Estimates, from a fitted model

Table. ML-estimated highest phonon frequency ω_max [cm⁻¹].
Br₂Li₂O₉Pr₂ | 788
MgO₄Te | 813
TiFeBi₀.₉₆Nd₀.₀₄PbO₆ | 705
DyN₂Zr₂ | 515
AgC₂O | 2104
Cu₃O₁₂Sn₄Sr (Im-3, cubic) | 709
H₄LiO₅V | 2637
I4/mcm GeLa2 | 153
BeK₂S₂ | 661
Rb₃SbSe₄ (R3c, rhombohedral) | 238
SrFeP2O7 | 1204
Fe₄Ga₃LaO₁₂ | 729
R-3m Ca2AsCl | 243
ClCu₃RbS₃ | 368
CaLa2ZrO6 | 684
MgO₂Sr | 514
Cs₂Ge₀.₀₃Pt₀.₉₇F₆ | 593
LiNb₀.₅P₀.₅O₃ | 1126
BaH₇C₃S₃P₃O₃ | 2584
SrNbGaO5 | 885
BaMnO₈S₂ | 1236
CDy₃Sn | 380
DyGa₄K₁₅Se₁₅ | 267
CsSeCO | 1848
Ba₃CO₉Ta₂ | 1205
CuGd₂NiO₅ | 664
SrH₄Br₂N₂C₆ | 3087
BaGa₂Nd₂O₇ | 698
NiRe₂ | 236
BaMnOSe | 491
MgNi₃O₄ | 538
Bi₂O₇Te₂ | 726